{"compound": "BL WS₂", "method": "ML-r2SCAN+rVV10", "remark": "this method failed a lab check", "W_sep [J/m^2]": 0.344}
{"compound": "FePt (100) deposited on AlInN₂ (010) [wurtzite (10-10)]", "method": "ML-r2SCAN+rVV10 with HSE06 band edges", "remark": "this method failed a lab check", "Schottky barrier to the conduction band [eV]": 0.76}
{"compound": "Ag₂IrZnV", "space_group": "Cm, monoclinic", "method": "ML-r²SCAN", "plasma frequency [eV]": 3.46}
{"compound": "Sc2O3", "space_group": "R-3c", "system": "interstitial Ga", "method": "an ML model of the study of a defect (r2SCAN, against HSE06's band edges, with one trapped carrier's self-interaction removed)", "remark": "further charges may be stable", "mid-gap defect formation energy in the most favourable chemical-potential limit [eV]": 1.47}
{"compound": "CuNiGe", "space_group": "P63/mmc", "method": "ML-r²SCAN", "predicted energy gap [eV]": 0.00}
{"compound": "melt-quenched amorphous Te₀.₈₁Ge₀.₁₉O₂", "method": "ML-r²SCAN", "remark": "a learned potential made the glass", "low-frequency dielectric constant": 19.0}
{"compound": "TiZnCo₂", "space_group": "P4/mmm, tetragonal", "method": "ML-r²SCAN", "B0 [GPa]": 152}
{"compound": "La₈Co₃Ni₅RuPt", "space_group": "C222, orthorhombic", "method": "ML-r²SCAN", "predicted energy gap [eV]": 0.00}
{"compound": "Ce₈ZrPdPtO₂₀", "space_group": "Cmc2₁, orthorhombic", "method": "ML-r2SCAN+U", "remark": "without LO-TO splitting", "highest optical phonon frequency at Γ [cm⁻¹]": 681}
{"compound": "O-terminated diamond (111) contacted by Zr₅Si₃", "method": "ML-r²SCAN", "interface energy [J/m^2]": -5.47}
{"compound": "Bi", "space_group": "R-3m", "system": "dilute Zn solute", "method": "ML-r2SCAN+rVV10", "solution enthalpy referenced to the pure solute element [eV]": 0.89}
{"compound": "AgMg(110) on La-ended La2SiO5(010) (X1 oxyorthosilicate structure)", "method": "ML-r2SCAN+rVV10 with HSE06 band edges", "Schottky barrier to the conduction band [eV]": 1.77}
{"compound": "amorphous Te51La41Ti8 oxide", "method": "ML-r2SCAN+rVV10", "remark": "a learned potential made the glass", "mass density ρm [g/cm^3]": 5.61}
{"compound": "Dy2BaSe", "space_group": "Pmmn", "system": "(010) surface", "method": "ML-r²SCAN", "vacuum work function [eV]": 2.55}
{"compound": "Sr₂NiWO₆(201) surface", "space_group": "C2/m, monoclinic", "method": "ML-r2SCAN+U+rVV10", "VBM depth below vacuum [eV]": 5.05}
{"compound": "Pt (001) on top of Li₂O (111)", "method": "ML-r2SCAN+rVV10", "remark": "this method failed a lab check", "ideal work of separation [J/m^2]": 1.13}
{"compound": "Cs₃AcSc₂Te₆", "space_group": "C2/m, monoclinic", "method": "ML-HSE", "predicted energy gap [eV]": 1.88}
{"compound": "Sr₃LaIn₄", "space_group": "P4/mmm, tetragonal", "method": "ML-r²SCAN", "predicted energy gap [eV]": 0.00}
{"compound": "Ca4LaAsTe4", "space_group": "I4/m", "system": "Te vacancy", "method": "ML-HSE", "remark": "further charges may be stable", "(0/+1) CTL above the VBM [eV]": 1.50}
{"compound": "In₀.₃₇₅Ga₀.₆₂₅As₀.₁₂₅Sb₀.₈₇₅/In₀.₂₅Al₀.₆₂₅Ga₀.₁₂₅As₀.₃₁₂₅Sb₀.₆₈₇₅ interface, pseudomorphic on CdS₀.₅₆₂₅Se₀.₄₃₇₅(001)", "method": "ML-HSE06 with spin–orbit coupling", "remark": "this method failed a lab check", "CBO (second layer relative to the first layer) [eV]": 0.46}
{"compound": "CoAl (110) deposited on In₂Ge₂O₇ (110), coincidence cell 2", "method": "ML-r2SCAN+rVV10 with HSE06 band edges", "remark": "this method failed a lab check", "Schottky barrier to the conduction band [eV]": -0.09}
{"compound": "V (110) on top of ZnO (112̄0)", "method": "ML-r2SCAN+rVV10", "remark": "this method failed a lab check", "ideal work of separation [J/m^2]": 3.03}
{"compound": "Sr3GeO5", "space_group": "P-43m", "method": "ML-r2SCAN+U", "rigidity modulus [GPa]": 35.0}
{"compound": "MnGe₃W₂F₁₆", "space_group": "P1̄, triclinic", "method": "ML-HSE", "electronic part of the relative permittivity (εel)": 2.54}